These calculated values have been blurred a little, so none is exact

HfZrO4 [Pc], C on O's site next to W on Hf's site, an ordered alloy
functional: approximate HSE06
remark: the host may rearrange around C_O–W_Hf(+8); C_O–W_Hf(+8) may not be converged; the host may rearrange around C_O–W_Hf(+6); C_O–W_Hf(+6) may not be converged
(8+/6+) CTL above the VBM: 1.03 eV